# Neural-network predictions

formula, symmetry, case, functional, remark, result
Fr5AuO2Te, P4/mmm, -, ML-HSE06 hybrid DFT, -, estimated bandgap energy 1.7 eV
LaRh3As, I4mm, -, ML-DFT (PBEsol), -, estimated bandgap energy 0.0 eV
"PbSn0.5Ti0.5O3/SrZrO3 interface, coherently strained to (001)-oriented SrHfO3", -, -, an ML model of a dielectric-dependent hybrid + spin-orbit coupling, this method failed a lab check, hole barrier from PbSn0.5Ti0.5O3 into SrZrO3 1.2 eV
Na2NiO2, "C2/m, no. 12", -, ML-HSE06 hybrid DFT, -, estimated bandgap energy 3.5 eV
YZrZn2Fe2, "P4mm, no. 99", "(Fe_Zn + Zn_Fe) defect complex, charge: 0", ML-r2SCAN meta-GGA, -, defect formation energy E_form of a closely spaced antisite pair 0.2 eV
MgZnSn, "F-43m, no. 216", -, ML-r2SCAN meta-GGA, -, enthalpy of formation -0.1 eV per atom
KSrBiTeO6, Pc, -, ML-r2SCAN meta-GGA, -, hole eff. mass 1.0 m0
Tb2NBr3, "C2/m, no. 12", -, ML-r2SCAN+rVV10, -, electron band mass 1.3 m0
SnO2(101) (rutile type) with a TiAl(101) overlayer, -, -, ML-r2SCAN+rVV10, this method failed a lab check, interface separation energy 4.1 J/m2
amorphous Ta83Mg17 oxide, -, -, ML-r2SCAN+rVV10, a learned potential made the glass, modulus of elasticity 96 GPa
amorphous Ti45Sb29Zr26 oxide, -, -, ML-r2SCAN meta-GGA, a learned potential made the glass, εs 21
RbLiGdF5, "P2_1/c, no. 14", (11-1) facet, ML-r2SCAN meta-GGA, -, VBM depth below vacuum 7.5 eV